Estimates for ideal, clean interfaces

cubic Ta<sub>3</sub>Al<sub>2</sub>C (110) on a 1:2 ordered perovskite Ba<sub>3</sub>MgNb<sub>2</sub>O<sub>9</sub> (11-20) substrate; surrogate r2SCAN+rVV10 (remark: this method failed a lab check: work of separation); work per unit area to separate the interface into two free surfaces 2.24 J m-2
tetragonal Ir<sub>3</sub>Si (001) on an A15 Nb<sub>3</sub>Au (100) substrate; surrogate r2SCAN+rVV10; work per unit area to separate the interface into two free surfaces 5.64 J m-2
Pnma FeB(001) on P6/mmm LaCu2(0001); surrogate r2SCAN+rVV10; work per unit area to separate the interface into two free surfaces 2.92 J m-2
orthorhombic BeSiN<sub>2</sub> (010) on a cubic ZrO<sub>2</sub> (110) substrate; surrogate r2SCAN+rVV10; work per unit area to separate the interface into two free surfaces 2.15 J m-2
orthorhombic ScGe (001) on a monoclinic MoO<sub>2</sub> (10-1) substrate; surrogate r2SCAN+rVV10; work per unit area to separate the interface into two free surfaces 2.28 J m-2
F-43m BP(100) on Fm-3m PbTe(110); surrogate r2SCAN+rVV10; work per unit area to separate the interface into two free surfaces 0.9 J m-2
trigonal CaI<sub>2</sub> (0001) on an orthorhombic BaI<sub>2</sub> (001) substrate; surrogate r2SCAN+rVV10; work per unit area to separate the interface into two free surfaces 0.14 J m-2
orthorhombic Pd<sub>3</sub>Te<sub>2</sub> (110) on a tetragonal TeO<sub>2</sub> (110) substrate; surrogate r2SCAN+rVV10 (remark: this method failed a lab check: work of separation); work per unit area to separate the interface into two free surfaces 0.75 J m-2
Fd-3m LaMg2(111) on P63mc CdBr2(0001) [4H polytype]; surrogate r2SCAN+rVV10 (remark: this method failed a lab check: work of separation); work per unit area to separate the interface into two free surfaces 0.83 J m-2
orthorhombic Y<sub>3</sub>TaO<sub>7</sub> (100) on an orthorhombic GeS (001) substrate; surrogate r2SCAN+rVV10; work per unit area to separate the interface into two free surfaces 1.19 J m-2
orthorhombic SrHfO<sub>3</sub> (010) on a tetragonal LaOBr (001) substrate; surrogate r2SCAN+rVV10; work per unit area to separate the interface into two free surfaces 0.55 J m-2
anti-Ruddlesden-Popper Na<sub>4</sub>OI<sub>2</sub> (001) on a cubic KCl (100) substrate; surrogate r2SCAN+rVV10; work per unit area to separate the interface into two free surfaces 0.29 J m-2
tetragonal VNi<sub>3</sub> (001) on an orthorhombic V<sub>2</sub>B<sub>3</sub> (010) substrate; surrogate r2SCAN+rVV10; work per unit area to separate the interface into two free surfaces 5.12 J m-2
cubic FeRh (110) on a tetragonal MnGa (001) substrate; surrogate r2SCAN+rVV10; work per unit area to separate the interface into two free surfaces 3.94 J m-2
pyrochlore-type La<sub>2</sub>Zr<sub>2</sub>O<sub>7</sub> (110) on a half-Heusler HoNiSb (110) substrate; surrogate r2SCAN+rVV10; work per unit area to separate the interface into two free surfaces 0.92 J m-2
hexagonal NiSb (0001) on an orthorhombic MoP<sub>2</sub> (010) substrate; surrogate r2SCAN+rVV10; work per unit area to separate the interface into two free surfaces 2.54 J m-2